Zn2InN (space group P6_3/mmc) / ML-r2SCAN meta-GGA (remark: probably metallic, and in good metals electrons carry most of the heat) / lower limit of lattice thermal conductivity 0.720 W m⁻¹ K⁻¹
Sr2Co(OH)6 (space group P2_1/c) / ML-r2SCAN+U and HSE06 / summed IR intensity ΣI_IR 7571 km/mol
TlCo(CO3)2 (space group R-3) / ML-r2SCAN+U shifted to the HSE06 gap / ideal solar cell efficiency for a 0.5 μm thick absorber with direct absorption only 0.0 %
Rb2MnCl4 (space group Pnma) / ML-r2SCAN+rVV10 and HSE06 / ionic permittivity 4.28
Pr2Sr2Au3 (space group I2_13) / ML-r2SCAN meta-GGA / Poisson's ratio σ 0.373
Ni2Au3Zn4 (space group C2/m) / ML-r2SCAN meta-GGA / elastic tensor component C33 198 GPa
Ba2SrS3 (space group Immm) / ML-r2SCAN meta-GGA / atomic volume 31.2 Å^3/atom
Zn2SiAl (space group P6_3/mmc) / ML-r2SCAN meta-GGA / intensity reflection coefficient at 550 nm 76.3 %
Ca6ZnGa2Ni9Sn12 (space group Pnma) / ML-r2SCAN meta-GGA / intensity reflection coefficient at 650 nm 52.2 %
Sr6Mg2Zn3In3 (space group I-4m2) / ML-r2SCAN meta-GGA / RMS Fermi velocity 3.27 ×10⁵ m/s
CaTa5CoBiPd (space group P6_3mc) / ML-r2SCAN meta-GGA / solar-weighted absorptance of an optically thick sample 43.3 %
Mg12Fe6CoGe4 (space group I4/mmm) / ML-r2SCAN meta-GGA / energy by which FM order is favored over the best competing order -20 meV per magnetic atom
Rb6Co2O7 (space group P2_1/c) / ML-r2SCAN+U / energy by which FM order is favored over the best competing order -91 meV per magnetic atom
BaMg2P2(10-11) [P-3m1] on top of ScNiBi(110) [F-43m] / ML-r2SCAN+rVV10 / shortest distance across the interface 2.42 Å
Al2Si2O7 (space group C2/m) / ML-r2SCAN meta-GGA / average ħω_LO 90.4 meV
Tb2Ni2O7 (space group Fd-3m), at 300 K / ML-r2SCAN+rVV10 / heat capacity at constant volume (C_v) 2.88 MJ/(m³ K)